Ag$_{2}$AlSc (Fm$\bar{3}$m, No. 225) / ML-DFT (r2SCAN) / interband contribution to ε$_{2}$ at 3 eV: 10.9